Calculated results with some random noise added

Task: estimate the approximate HSE06 result for Mg on Al's site next to a vacancy of La in rhombohedral LaAlO3 (R-3c).
Answer: binding energy (positive if they attract) (Mg_Al(-1) + v_La(-2) → Mg_Al–v_La(-3)) -0.25 eV